Estimated by a model fitted to DFT

## TiIr3(100) [Pm-3m] on top of Al(110) [Fm-3m]
ML-r2SCAN+rVV10 results
W_sep: 5.7 J m⁻²